Estimates, from a fitted model

ML-estimated high-frequency dielectric constant
CaNi<sub>3</sub>Ti<sub>4</sub>O<sub>12</sub> | 5.6
Ca<sub>2</sub>Ba<sub>2</sub>Fe<sub>12</sub>O<sub>22</sub> | 4.64
Ag<sub>0.84</sub>Rb<sub>1.26</sub>Cd<sub>1.03</sub>Ge<sub>0.42</sub>Si<sub>0.54</sub>Te<sub>4</sub> | 6.8
HfCu<sub>3</sub>Te<sub>5</sub> | 11.2
KMnH<sub>3</sub> (Pm-3m) | 3.92
CeMnO<sub>3</sub> | 6.3
Mg3Sb1.9As0.1 | 11.3
Li<sub>4</sub>Nb<sub>3</sub>CrS<sub>11</sub> | 8.1
Mo0.68Co0.32S2 (P63/mmc) | 16.4
Cd<sub>0.9</sub>Zn<sub>0.1</sub>As<sub>2</sub> | 11.1
Al<sub>0.89</sub>In<sub>0.11</sub>N | 4.36
MoSe3 | 11.3
Ba<sub>3</sub>Cu<sub>8</sub>Ge<sub>3</sub>Te<sub>2</sub>S<sub>12</sub> | 6.6
chlorine(V) fluoride (C2/c) | 2.36
Fe0.9Cu0.1Cr2S4 | 11.8
KFe(MoO<sub>4</sub>)<sub>2</sub> | 3.72
CaSb<sub>3</sub>HICl<sub>9</sub> | 4.08
HfHgO<sub>3</sub> | 4.73
Ag<sub>8</sub>CeO<sub>6</sub> | 6.6
Y<sub>2</sub>CuS<sub>4</sub> (I4/mmm) | 6.9
Sn0.7Ge0.3Se2 (P-3m1) | 8.8
Sc<sub>0.24</sub>Ca<sub>2.76</sub>Al<sub>2</sub>N<sub>4</sub> (C2/c) | 4.88
SrAg<sub>2</sub>SnS<sub>4</sub> | 6.1
LiBaNiCoF<sub>7</sub> | 2.22